Learned estimates of DFT results (not calculations)

With ML-r2SCAN, we obtain for Ta-B-Zr-Si glass (45 at.% B, 6 at.% Zr and 4 at.% Si, balance Ta) (remark: a learned potential made the glass; the modulus is about 15% above a fully relaxed glass's) a Young's modulus of 264 GPa.
With ML-r2SCAN+rVV10, we obtain for Nb-H-Si glass (29 at.% H and 27 at.% Si, balance Nb, 2.452 g/cc) (remark: a learned potential made the glass) a Young's modulus of 184 GPa.
With ML-r2SCAN+rVV10, we obtain for Si33.2B3.4La1.5O37.7N24.1 glass (remark: a learned potential made the glass) a Young's modulus of 121 GPa.
Calculations on Y-Al-B glass (20 at.% Al and 12 at.% B, balance Y) with ML-r2SCAN (remark: a learned potential made the glass; the modulus is about 15% above a fully relaxed glass's) yield a Young's modulus of 49.8 GPa.
With ML-r2SCAN+rVV10, we obtain for S-Ge-Te-Se glass (21 at.% Ge, 20 at.% Te and 15 at.% Se, balance S) (remark: a learned potential made the glass) a Young's modulus of 14.9 GPa.
With ML-r2SCAN+rVV10, we obtain for amorphous Ti31Al29Hf29Sc11 oxynitride with 16% N (remark: a learned potential made the glass) a Young's modulus of 150 GPa.
Calculations on Al-Si-Hf-O glass (cation ratio Al:Si:Hf = 49:37:14) with ML-r2SCAN+rVV10 (remark: a learned potential made the glass) yield a Young's modulus of 108 GPa.
With ML-r2SCAN+rVV10, we obtain for Si0.095C0.811N0.095:H glass (26 at.% H, 2.565 g/cc) (remark: a learned potential made the glass) a Young's modulus of 294 GPa.
With ML-r2SCAN+rVV10, we obtain for Si-W-O glass (cation ratio Si:W = 94:6) (remark: a learned potential made the glass) a Young's modulus of 64 GPa.
With ML-r2SCAN+rVV10, we obtain for Ge-Te-As-Se glass (18 at.% Te, 12 at.% As and 12 at.% Se, balance Ge) (remark: a learned potential made the glass) a Young's modulus of 42.5 GPa.
Calculations on (Sn0.54Hf0.3Ge0.16)O2 glass with ML-r2SCAN+rVV10 (remark: a learned potential made the glass) yield a Young's modulus of 124 GPa.
With ML-r2SCAN+rVV10, we obtain for Sb-S-Te glass (36 at.% S and 18 at.% Te, balance Sb) (remark: a learned potential made the glass) a Young's modulus of 20.9 GPa.
With ML-r2SCAN+rVV10, we obtain for Ca-Al-Y-O glass (cation ratio Ca:Al:Y = 52:28:20) (remark: a learned potential made the glass) a Young's modulus of 88 GPa.
Calculations on Mg-Au-Al glass (21 at.% Au and 10 at.% Al, balance Mg) with ML-r2SCAN (remark: a learned potential made the glass; the modulus is about 15% above a fully relaxed glass's) yield a Young's modulus of 54 GPa.
Calculations on Co-Fe-Nb-B glass (23 at.% Fe, 10 at.% Nb and 6 at.% B, balance Co) with ML-r2SCAN (remark: a learned potential made the glass; the modulus is about 15% above a fully relaxed glass's) yield a Young's modulus of 158 GPa.
Calculations on Se-Ge-P-Al glass (26 at.% Ge, 15 at.% P and 12 at.% Al, balance Se) with ML-r2SCAN+rVV10 (remark: a learned potential made the glass) yield a Young's modulus of 31.9 GPa.
Calculations on Ge37.5O37.5N25 glass with ML-r2SCAN+rVV10 (remark: a learned potential made the glass) yield a Young's modulus of 88 GPa.
With ML-r2SCAN+rVV10, we obtain for Ta-La-O glass (cation ratio Ta:La = 72:28) (remark: a learned potential made the glass) a Young's modulus of 86 GPa.
Calculations on Te-Sb-Zn glass (30 at.% Sb and 22 at.% Zn, balance Te) with ML-r2SCAN+rVV10 (remark: a learned potential made the glass) yield a Young's modulus of 27.4 GPa.
With ML-r2SCAN+rVV10, we obtain for Al26.8La8.6Hf7.8O32.9N23.8 glass (remark: a learned potential made the glass) a Young's modulus of 137 GPa.
Calculations on Co-B-C glass (16 at.% B and 5 at.% C, balance Co) with ML-r2SCAN (remark: a learned potential made the glass; the modulus is about 15% above a fully relaxed glass's) yield a Young's modulus of 174 GPa.
Calculations on B-Hf-Pb-O glass (cation ratio B:Hf:Pb = 69:26:5) with ML-r2SCAN+rVV10 (remark: a learned potential made the glass) yield a Young's modulus of 59 GPa.
Calculations on Ga-In-Sn-Li-O glass (cation ratio Ga:In:Sn:Li = 35:24:21:20) with ML-r2SCAN+rVV10 (remark: a learned potential made the glass) yield a Young's modulus of 110 GPa.
Calculations on amorphous C51H28Si14O7 at 1.950 g/cm³ with ML-r2SCAN+rVV10 (remark: a learned potential made the glass) yield a Young's modulus of 98 GPa.